Estimates, from a fitted model

Columns: ML-estimated Debye temperature θ_D [kelvin]; ML-estimated H_V [GPa]; ML-estimated formation enthalpy [eV/atom]
Sr2Fe5Se6S = 215, 1.93, -0.92
Ce11Zn9Hg4 = 180, 1.55, -0.38
BBi3Te9N2Br4F2 = 131, 1.16, -0.45
Tl4SbGe2.91Sn0.09 = 135, 1.42, 0.06
CeAu2Si = 187, 3.72, -0.71
Ca0.84Sr0.16Pd3P (space group Pnma) = 242, 4.67, -0.85
PtSb1.6Sn0.4 = 253, 5.9, -0.51
CaAlAu = 249, 4.55, -0.67
LaIn2Co = 215, 2.89, -0.41
KIn5Se8 (space group Fd-3m) = 167, 1.77, -0.76
Sr3Co2Si3O12 (space group I4_1/a) = 519, 9.8, -2.85
Ta4B6H5Ir6 = 316, 12.6, -0.38
Ge2.9Sn0.1Lu = 292, 3.12, -0.47
VPt5 = 276, 2.37, -0.22
HoAl2Ni2 = 323, 5.3, -0.63
Ca0.9Ba0.1Cu1.86P2 = 341, 4.07, -0.68
Lu2CoB8 = 679, 25.5, -0.63
magnesium germanium diphosphide = 400, 8.0, -0.41
Mn2.66B1.92Si0.08Rh5 = 358, 6.2, -0.43
Hg0.3Ge0.7 = 192, 2.16, 0.10
NaCo0.75Cu0.25F3 = 396, 2.66, -2.52
SrCeSi3 = 324, 5.4, -0.68
MgSn0.92In0.08Tb = 267, 3.06, -0.64
Nb3Rh4 = 327, 7.0, -0.45